Estimates from a network trained on simulations for possibly hypothetical materials (not simulated directly).

Compound; Space group; Case; Method; Remark; Ionization potential [eV]
Al13O20; P2/m; (131) surface; ML-DFT-r2SCAN; -; 6.23
RhPrS3; R-3, rhombohedral; (0001) facet; ML-DFT-r2SCAN; 4f levels left out; 5.10
ZrCu2Tl2S4; C222, orthorhombic; (010) facet; ML-DFT-r2SCAN; -; 4.18
Hf2AlScAg2Se8; P2221, orthorhombic; (001) facet; ML-DFT-r2SCAN; -; 5.94
K8Si3Au2Se4S7; Ima2; (110) surface; ML-r2SCAN+rVV10; -; 3.87
ordered MgI1.5Cl0.5; I41/a, tetragonal; (100) facet; ML-DFT-r2SCAN; -; 6.80
GaScSb2; P-4m2, tetragonal; (112) facet; ML-DFT-r2SCAN; -; 4.73
C5H4CoNO3P; P21/c, monoclinic; (110) facet; ML-r2SCAN+rVV10; -; 5.21
GdLiGe2N4; Pmn21, orthorhombic; (010) facet; ML-DFT-r2SCAN; -; 4.51
AlZnSrLiO4; I-4, tetragonal; (110) facet; ML-DFT-r2SCAN; -; 4.73
Gd2CF2; P-3m1, trigonal; (0001) facet; ML-r2SCAN+rVV10; -; 4.05
As2O5; Pmmn, orthorhombic; (001) facet; ML-DFT-r2SCAN; -; 9.28